Surrogate-model predictions

Ca(100) (Fm-3m)/Ru(10-11) (P63/mmc) was studied in ML-r²SCAN+rVV10, where its work of separation equals 2.57 J/m². Within ML-r²SCAN+rVV10, NiB(010) (Cmcm)/ScB2(11-20) (P6/mmm) is found to have a work of separation of 3.3 J/m². Pm-3n Nb3Te(110) on Fm-3m Mg2Si(110) was studied in ML-r²SCAN+rVV10 (remark: this method failed a lab check: work of separation), where its work of separation equals 2.83 J/m². ZrO2(100) (Pca21)/BN(100) (F-43m) was studied in ML-r²SCAN+rVV10, where its work of separation equals 4.69 J/m². Al(100) (Fm-3m)/Sr2Ru3O10(10-1) (C2/m) was studied in ML-r²SCAN+rVV10, where its work of separation equals 3.93 J/m². Within ML-r²SCAN+rVV10, Fe(111) (Im-3m)/MnAl(001) (P4/mmm) is found to have a work of separation of 4.53 J/m². LaCuO3(10-14) (R-3c)/GeSe(001) (Pnma) was studied in ML-r²SCAN+rVV10 (remark: this method failed a lab check: work of separation), where its work of separation equals 1.44 J/m². Nb3Te4(10-10) (P63/m)/HfO2(001) (P42/nmc) was studied in ML-r²SCAN+rVV10 (remark: this method failed a lab check: work of separation), where its work of separation equals 1.18 J/m². Within ML-r²SCAN+rVV10, the interface between Ce(111) and TaN-terminated TaN(11−21) (ε-TaN structure) (remark: this method has passed no lab check, and failed one on pairs that react) is found to have a work of separation of 3.44 J/m². HfTe2(0001) (P-3m1)/TiS3(001) (P21/m) was studied in ML-r²SCAN+rVV10 (remark: this method failed a lab check: work of separation), where its work of separation equals 0.32 J/m². Within ML-r²SCAN+rVV10, Ir3Si(101) (I4/mcm)/GdAlO3(110) (Pnma) (remark: this method failed a lab check: work of separation) is found to have a work of separation of 1.73 J/m². BaZnF4(010) (Cmc21)/TlI(010) (Cmcm) was studied in ML-r²SCAN+rVV10, where its work of separation equals 0.28 J/m².